Within ML-r²SCAN shifted to the HSE06 gap, La2O2PdS3 (Pnma, No. 62) is found to have a long-wavelength refractive-index anisotropy of 0.6.

Li2Se4SiSr (I-42m, No. 121) was studied in ML-r²SCAN shifted to the HSE06 gap, where its long-wavelength refractive-index anisotropy equals 0.025.

Within ML-r²SCAN shifted to the HSE06 gap + SOC, Tb2Te3 (C2/c) is found to have a long-wavelength refractive-index anisotropy of 0.07.

C13H16Ga2O3Pd (P-1, No. 2) was studied in ML-r²SCAN+rVV10 shifted to the HSE06 gap, where its long-wavelength refractive-index anisotropy equals 0.19.

Al3Lu2O12Sc3 (I-4m2, No. 119) was studied in ML-r²SCAN shifted to the HSE06 gap, where its long-wavelength refractive-index anisotropy equals 0.007.

FeGe4H14N8O6 (P-1, No. 2) was studied in ML-r²SCAN+rVV10 shifted to the HSE06 gap, where its long-wavelength refractive-index anisotropy equals 0.05.

Within ML-r²SCAN+U shifted to the HSE06 gap, MnCr2TiO6 (R3) is found to have a long-wavelength refractive-index anisotropy of 0.03.

Li8WO6 (P-1) was studied in ML-r²SCAN shifted to the HSE06 gap, where its long-wavelength refractive-index anisotropy equals 0.07.